{"formula": "monoclinic Mg2CdS3", "sg": "C2/m, No. 12", "case": "neutral S monovacancy (V_S), S-rich", "xc": "ML-r²SCAN+rVV10", "defect formation energy [eV]": 3.49}
{"formula": "orthorhombic Tl2O3", "sg": "Pbcn, No. 60", "xc": "ML-DFT-r2SCAN", "remark": "without LO-TO splitting", "top optical phonon [cm⁻¹]": 530}
{"formula": "triclinic Al3SbO7(-241) surface", "sg": "P-1, No. 2", "xc": "ML-DFT-r2SCAN", "ionization potential [eV]": 7.57}
{"formula": "antiperovskite Fe3ZnN(110) surface", "xc": "ML-DFT-r2SCAN", "work function [eV]": 4.14}
{"formula": "orthorhombic TiNiIr2", "sg": "Cmcm, No. 63", "case": "neutral Ti monovacancy (V_Ti), Ti-rich", "xc": "ML-DFT-r2SCAN", "defect formation energy [eV]": 4.72}
{"formula": "trigonal Ba6V17Ag6B12Mo9", "sg": "P-3m1, No. 164", "xc": "ML-DFT-r2SCAN", "bulk modulus [GPa]": 92}
{"formula": "tetragonal CaZnSbF(102) surface", "sg": "P4/nmm, No. 129", "case": "from the bulk band edges", "xc": "ML-DFT-HSE06", "ionization potential [eV]": 3.83}
{"formula": "rhombohedral CaTa2O3(AsO4)2", "sg": "R-3m, No. 166", "xc": "ML-DFT-HSE06", "electronic permittivity": 3.55}
{"formula": "rhombohedral Na4LiRbAl2F12", "sg": "R3, No. 146", "xc": "ML-DFT-r2SCAN", "electronic permittivity": 1.88}
{"formula": "β-Al1.25In0.25Ga0.5O3/β-Al0.5In0.25Ga1.25O3 on β-Al0.5Ga1.5O3(001)", "xc": "an ML model of a dielectric-dependent hybrid + SOC", "remark": "this method failed a lab check", "hole barrier from the first layer into the second [eV]": -0.28}
{"formula": "AlSb–InAlAs (In fraction 0.75) heterointerface on InP(001)", "xc": "ML-HSE06 + SOC", "remark": "this method failed a lab check", "hole barrier from the first layer into the second [eV]": 0.54}
{"formula": "rhombohedral NdCoGe3", "sg": "R-3m, No. 166", "xc": "ML-DFT-r2SCAN", "remark": "4f levels left out", "predicted band gap [eV]": 0.00}
{"formula": "Cu3SiTe4", "sg": "I-42m", "xc": "ML-r²SCAN+U", "energy of formation [eV per atom]": -0.15}
{"formula": "amorphous La46Hf30Mg24 oxide", "xc": "ML-r²SCAN with HSE06's shift", "remark": "a learned potential made the glass; this method failed a lab check", "predicted Tauc gap [eV]": 5.38}
{"formula": "orthorhombic Ta4MoCo3", "sg": "Imm2, No. 44", "xc": "ML-DFT-r2SCAN", "plasma frequency [eV]": 2.89}
{"formula": "AlN(10-10)–ErBi interface", "xc": "ML-DFT-r2SCAN", "interface energy [J/m²]": 1.55}
{"formula": "Li2Sn9O13", "sg": "C2/m", "xc": "ML-DFT-r2SCAN", "predicted band gap [eV]": 1.73}
{"formula": "rhombohedral SrPbGaTaO6(11-20) surface", "sg": "R3, No. 146", "xc": "ML-DFT-r2SCAN", "ionization potential [eV]": 6.34}
{"formula": "cubic Hf3Mo4W2O24", "sg": "P2_13, No. 198", "xc": "ML-r²SCANh", "static permittivity": 9.6}
{"formula": "B6C2F12", "sg": "R-3", "case": "(10-10) surface, from the bulk band edges", "xc": "ML-DFT-HSE06", "ionization potential [eV]": 9.67}
{"formula": "β-AlIn0.25Ga0.75O3/β-Al0.25In0.25Ga1.5O3 on β-Al1.25Ga0.75O3(010)", "xc": "an ML model of a dielectric-dependent hybrid + SOC", "remark": "this method failed a lab check", "hole barrier from the first layer into the second [eV]": -0.10}
{"formula": "rhombohedral PbSnO3", "sg": "R-3, No. 148", "xc": "ML-r²SCANh", "electronic permittivity": 4.12}
{"formula": "orthorhombic Mg3HfO5", "sg": "Pmma, No. 51", "case": "Li atom occupying a Mg lattice site (Li_Mg)", "xc": "an ML model of the study of a defect (r²SCAN, against HSE06's band edges, with one trapped carrier's self-interaction removed)", "remark": "further charges may be stable", "defect's formation energy in mid-gap, under the growth that favours it [eV]": -0.42}
{"formula": "AlPO4(10-10) with a Ti3O(0001) overlayer", "xc": "ML-r²SCAN+rVV10", "remark": "this method failed a lab check", "work of separation [J/m²]": 1.92}
{"formula": "monoclinic C4H9ClN2", "sg": "C2/c, No. 15", "xc": "ML-r²SCAN+rVV10", "mean electron mass [electron masses]": 3.3}
{"formula": "TbHg(100) with an orthorhombic perovskite BaTiO3(010) overlayer", "xc": "ML-r²SCAN+rVV10", "remark": "this method failed a lab check", "work of separation [J/m²]": 2.76}
{"formula": "monoclinic K16Mg6Zn3Hg3W6S26", "sg": "C2, No. 5", "xc": "ML-DFT-HSE06", "predicted band gap [eV]": 1.25}
{"formula": "tetragonal HfSc3MnNi15", "sg": "I4/mmm, No. 139", "xc": "ML-DFT-r2SCAN", "shear modulus [GPa]": 82}
{"formula": "Rh(001) on Ta2O5(100) (B-type pentoxide structure)", "xc": "ML-r²SCAN+rVV10 with HSE06 band edges", "electron barrier [eV]": 1.36}
{"formula": "orthorhombic Ag2SnTe2S", "sg": "Cmc2_1, No. 36", "case": "Te monovacancy (V_Te), in the growth that favours it most", "xc": "ML-r²SCAN+rVV10 with HSE06 band edges", "remark": "further charges may be stable", "formation energy with Fermi level in mid gap [eV]": 0.88}
{"formula": "amorphous Ga0.16Si0.07Se0.77", "xc": "an ML model of a learned potential", "density [g/cm³]": 4.09}
{"formula": "amorphous Si–B–N (11 at.% Si, 64 at.% B and 25 at.% N, density 2.382 g/cm³)", "xc": "ML-r²SCAN+rVV10", "remark": "a learned potential made the glass", "formation energy [eV/atom]": -0.27}